Machine-learning estimates, not calculations

When vacancy-mediated phosphorus diffusion in MgO (Fm-3m) (rock-salt, on O's site, paired with a vacancy of O, charge -1) is calculated with ML-HSE06, the hopping barrier for long-range diffusion is 4.97 eV.
We ran estimated r2SCAN on Cl_C bound to a nearest-neighbour C vacancy in charge state +1 in 3C-SiC and found that its activation energy for migration is 4.35 eV.
When vacancy-mediated As_P (V_P partner) with charge -1 in GaP (zinc-blende) is calculated with ML-estimated r2SCAN, the diffusion barrier is 2.73 eV.
When interstitial Ni atoms in charge state +2 in GaSb (zinc-blende) is calculated with ML-estimated r2SCAN, the diffusion barrier is 0.53 eV.
We ran ML-predicted r²SCAN on vanadium migration by the vacancy mechanism in TaC (Fm-3m) (rock-salt, on Ta's site, paired with a vacancy of Ta) and found that its migration barrier is 4.74 eV.
When Zn-site P with an adjacent Zn vacancy, q = +1 in wurtzite ZnO is calculated with ML-predicted r2SCAN, the migration barrier is 2.93 eV.
We ran surrogate HSE06 on the -2 state of mobile interstitial C in Ge (Fd-3m) (diamond-cubic) and found that its kinetic barrier to long-range diffusion is 0.71 eV.
When interstitially diffusing Au in charge state +1 in zinc-blende ZnSe is calculated with estimated r2SCAN, the long-range migration barrier is 0.46 eV.